Calculated results with some random noise added

1. monoclinic HfO2, La_Hf-Si_Hf pair: approximate HSE06 position of the 0/-1 level above the VBM 1.89 eV
2. α-Al2O3, Zr-on-Al substitution adjacent to Ti on the Al sublattice: approximate HSE06 E(+2/+1) − E_VBM 3.6 eV